{"formula": "Fm-3m Li3Sb(110) on I4/mmm SnF4(001)", "xc": "ML-r2SCAN+rVV10 with HSE06 band edges", "band offset VBM(film) − VBM(substrate) [eV]": 5.61}
{"formula": "LaInO3 (001) [Pnma]/Li3P (0001) [P63/mmc] stack", "xc": "ML-r2SCAN+rVV10 with HSE06 band edges", "band offset VBM(film) − VBM(substrate) [eV]": -2.35}
{"formula": "SrF2 (111) [Fm-3m]/HfO2 (100) [P42/nmc] stack", "xc": "ML-r2SCAN+rVV10 with HSE06 band edges", "band offset VBM(film) − VBM(substrate) [eV]": -2.83}
{"formula": "HfS2 (0001) [P-3m1]/Si (100) [Fd-3m] stack", "xc": "ML-r2SCAN+rVV10 with HSE06 band edges", "band offset VBM(film) − VBM(substrate) [eV]": -0.80}
{"formula": "HgCdTe2 (001) [P-4m2] [zincblende (100)]/GaSb (110) [F-43m] stack", "xc": "ML-r2SCAN+rVV10 with HSE06 band edges", "band offset VBM(film) − VBM(substrate) [eV]": -0.55}
{"formula": "Immm LiC(101) on Fd-3m Si(111)", "xc": "ML-r2SCAN+rVV10 with HSE06 band edges", "band offset VBM(film) − VBM(substrate) [eV]": -3.15}
{"formula": "Cu2O (110) [Pn-3m]/CaF2 (110) [Fm-3m] stack", "xc": "ML-r2SCAN+rVV10 with HSE06 band edges", "band offset VBM(film) − VBM(substrate) [eV]": 5.04}
{"formula": "B6As (10-11) [R-3m]/As2S3 (010) [P21/c] stack", "xc": "ML-r2SCAN+rVV10 with HSE06 band edges", "band offset VBM(film) − VBM(substrate) [eV]": -0.56}
{"formula": "MgS (100) [Fm-3m]/SrCuAs (10-12) [P63/mmc] stack, coincidence cell 3", "xc": "ML-r2SCAN+rVV10 with HSE06 band edges", "band offset VBM(film) − VBM(substrate) [eV]": -2.94}
{"formula": "Cu3NbS4 (100) [P-43m]/BaZrO3 (110) [Pm-3m] stack", "xc": "ML-r2SCAN+rVV10 with HSE06 band edges", "band offset VBM(film) − VBM(substrate) [eV]": 1.52}
{"formula": "GaN (0001)A [P63mc]/AcBr3 (11-20) [P63/m] stack", "xc": "ML-r2SCAN+rVV10 with HSE06 band edges", "band offset VBM(film) − VBM(substrate) [eV]": 0.02}
{"formula": "ZnTe (110) [F-43m]/OsP2 (001) [Pnnm] stack", "xc": "ML-r2SCAN+rVV10 with HSE06 band edges", "band offset VBM(film) − VBM(substrate) [eV]": -0.15}
{"formula": "Cu2HgSiS4 (110) [Pmn21]/SrCuAs (10-12) [P63/mmc] stack, coincidence cell 2", "xc": "ML-r2SCAN+rVV10 with HSE06 band edges", "band offset VBM(film) − VBM(substrate) [eV]": -1.52}
{"formula": "Na2S (111) [Fm-3m]/Si3N4 (10-10) [P31c] stack", "xc": "ML-r2SCAN+rVV10 with HSE06 band edges", "band offset VBM(film) − VBM(substrate) [eV]": 0.03}
{"formula": "KCl (100) [Fm-3m]/Bi4Si3O12 (110) [I-43d] stack", "xc": "ML-r2SCAN+rVV10 with HSE06 band edges", "band offset VBM(film) − VBM(substrate) [eV]": -0.52}
{"formula": "Ca2PI (0001) [R-3m]/K3OI (110) [Pm-3m] stack", "xc": "ML-r2SCAN+rVV10 with HSE06 band edges", "band offset VBM(film) − VBM(substrate) [eV]": -1.63}